Estimated by a model fitted to DFT

wurtzite AlN, O on N's site next to Sn on Al's site by ML-predicted HSE06 -> binding energy (positive if they attract) (between neutral defects) 2.97 eV